crystal & space group & theory & mean linear thermal expansion coefficient at 300 K from r2SCAN [10⁻⁶/K] \\
\hline
Ta$_{5}$ErSr$_{6}$O$_{20}$ & P1 & ML-r²SCAN, quasi-harmonic to first order & 8.8 \\
AgNiZr & Pnma & ML-r²SCAN, quasi-harmonic to first order & 11.5 \\
rubidium fluoride (RbF) & Fm$\bar{3}$m & ML-r²SCAN, quasi-harmonic to first order & 29.5 \\
CaGd2O4 & Pnma & ML-r²SCAN, quasi-harmonic to first order & 12.5 \\